Estimated by a model fitted to DFT

compound, method, remark, interfacial work of separation [J/m²]
P42/mmc PtS(110) on R-3m NaRhO2(0001), ML-predicted r2SCAN+rVV10, -, 1.01
MoSe2(0001)/Li2O(111), ML-predicted r2SCAN+rVV10, -, 0.38
Be(0001)/Al-ended 211 MAX-structured Ti2AlC(0001), ML-predicted r2SCAN+rVV10, "this method has passed no lab check, and failed one on pairs that react", 2.48
P-3m1 PtTe2(0001) on P21/c Co2Al9(011), ML-predicted r2SCAN+rVV10, -, 1.02